Q: What does ML-HSE06 give for Fe substituting for K in Cl8H2KSb (P-1) (remark: further charges may be stable)?
A: The (0/−) level relative to the valence band maximum is 3.4 eV.

Q: What does ML-DD-RSH-CAM give for N on O's site in Sr2InTaO6 (C2/m) (remark: further charges may be stable)?
A: The (0/−) level relative to the valence band maximum is 3.0 eV.

Q: What does ML-r2SCAN with HSE06 band edges give for P substituting for S in BaPd2S4 (P2_1/m) (remark: further charges may be stable)?
A: The (0/−) level relative to the valence band maximum is 1.2 eV.

Q: What does ML-DD-RSH-CAM give for Te vacancy in Zn2SeTe (P63/m) (remark: further charges may be stable)?
A: The (0/−) level relative to the valence band maximum is 2.0 eV.